Rough figures, taken from calculations and perturbed at random

4H-SiC (space group P6_3mc), vanadium at the Si position adjacent to a C antisite on the Si site by approximate DFT-HSE06 -> (-/0) CTL above the VBM 1.96 eV